ML estimates for materials that may not exist.

rhombohedral ordered Mg₀.₅Zn₀.₅Se (R3m, rhombohedral)
functional: ML-r²SCAN+rVV10 shifted to the HSE06 gap
real part of the refractive index at 589 nm with the electric field perpendicular to c: 2.41